## ZrTiN3 in P1
ML-DD-r²SCANH with spin-orbit coupling results
excess of the least direct gap over the band gap by DD-r2SCANH: 0.241 eV

## Fe7Ge3S13 in Cc
ML-DD-r²SCANH with spin-orbit coupling results
excess of the least direct gap over the band gap by DD-r2SCANH: 0.048 eV

## SrPt(BO3)2 in R-3
ML-DD-r²SCANH with spin-orbit coupling results
excess of the least direct gap over the band gap by DD-r2SCANH: 0.193 eV

## NaReSiO6 in P21
ML-DD-r²SCANH with spin-orbit coupling results
excess of the least direct gap over the band gap by DD-r2SCANH: 0.020 eV

## CaSn(AlO3)2 in R-3
ML-DD-r²SCANH with spin-orbit coupling results
excess of the least direct gap over the band gap by DD-r2SCANH: 0.207 eV

## TmAgTe2 in P3m1
ML-DD-r²SCANH with spin-orbit coupling results
remark: 4f levels left out
excess of the least direct gap over the band gap by DD-r2SCANH: 0.710 eV

## Zn2SiHfP4 in I-4
ML-DD-r²SCANH with spin-orbit coupling results
excess of the least direct gap over the band gap by DD-r2SCANH: 0.218 eV

## Sr6VB2H2N7 in P-1
ML-DD-r²SCANH results
excess of the least direct gap over the band gap by DD-r2SCANH: 0.110 eV

## Ni3Ga3NbSi2O14 in P321
ML-DD-r²SCANH with spin-orbit coupling results
excess of the least direct gap over the band gap by DD-r2SCANH: 0.035 eV

## KTl2OsBr8 in Cm
ML-DD-r²SCANH with spin-orbit coupling results
excess of the least direct gap over the band gap by DD-r2SCANH: 0.040 eV

## AgCd2AlS4 in F-43m
ML-DD-r²SCANH with spin-orbit coupling results
excess of the least direct gap over the band gap by DD-r2SCANH: 0.008 eV

## XeCO3F in P21/c
ML-DD-r²SCANH with spin-orbit coupling results
excess of the least direct gap over the band gap by DD-r2SCANH: 0.041 eV